Estimates, from a fitted model

Columns: ML-estimated highest phonon frequency [cm⁻¹]; ML-estimated room-temperature thermal conductivity [W/(m K)]; ML-estimated average atomic volume [Å³]
Cs0.9Rb0.1AgNb2, 300 13.7 28.7
TiFeBi0.9Nd0.1ZnO6, 730 2.01 11.80
LiAgGe2, 350 23.5 18.13
K2Sr(CO3)2, 1400 1.35 14.65
CuRu2Se, 270 6.9 14.74
Ce3Si8Pd, 420 5.8 19.34
hexagonal TaTlSi3O9 (#188), 1200 2.29 14.66
Zr5Si3Cu, 380 14.8 18.05
CuTe4Ni, 210 11.9 23.5